A fitted model's guesses for known or invented materials (not first-principles results):

ML-r2SCAN+rVV10 predicts that GaSiO3 [P-31m] has a theoretical density of 4.35 g/cc.

ML-r2SCAN meta-GGA gives Sr16Ge10AsP [R3m] a theoretical density of 4.18 g/cc.